compound & space group & system & theory & remark & result \\
\hline
MgS/In$_{0.3125}$Al$_{0.6875}$P, pseudomorphic on GaAs(001) & - & - & ML-HSE06 + spin-orbit coupling & this method failed a lab check & E$_{v}$(MgS) - E$_{v}$(In$_{0.3125}$Al$_{0.6875}$P) -1.90 eV \\
monoclinic Cu$_{2}$CdSnTeSe$_{3}$ & Cm, #8 & substitutional magnesium impurity at the copper site, Δμ at the growth limit of lowest defect ΔH$_{f}$ & ML-r2SCAN+rVV10 with HSE06 band edges & further charges may be stable & energy of defect formation with the Fermi level at the gap centre 0.46 eV \\